ML-HSE06 predicts that the (0001) face of trigonal MgZnSe2 (No. 156) (from the bulk band edges) has an IP of 6.53 eV.